Sc3In2Hf2 in Cmmm by ML-r2SCAN meta-GGA => R(550 nm) 52.3 %
Pt9CuBi2 in P4/mmm by ML-r2SCAN meta-GGA => R(550 nm) 64.5 %
Pt6CdGe in P4/mmm by ML-r2SCAN meta-GGA => R(550 nm) 64.8 %
CoNiPd2 in I4/mmm by ML-r2SCAN meta-GGA => R(550 nm) 67.5 %
Ca2Pt4Ir3 in Cmce by ML-r2SCAN meta-GGA => R(550 nm) 62.5 %
MgCa3Ag8 in R3m by ML-r2SCAN meta-GGA => R(550 nm) 79.2 %
Sc4RhPt3 in P4/mmm by ML-r2SCAN meta-GGA => R(550 nm) 48.6 %
KAu5Ga3 in Cmcm by ML-r2SCAN meta-GGA => R(550 nm) 64.4 %
Ti2MoPd in P4/mmm by ML-r2SCAN meta-GGA => R(550 nm) 60.5 %
Ge5Cu2Te in I4/mcm by ML-r2SCAN meta-GGA => R(550 nm) 62.4 %
Mg3Pt2Si4 in C2/m by ML-r2SCAN meta-GGA => R(550 nm) 49.2 %
MgZrOs4Zn2 in P4/mmm by ML-r2SCAN meta-GGA => R(550 nm) 48.9 %